# Properties predicted by machine learning for real and hypothetical materials

ML-RPBE predicts that AlRu3Si2(100) surface (Cmmm) has an Ead of H using RPBE of -0.26 eV.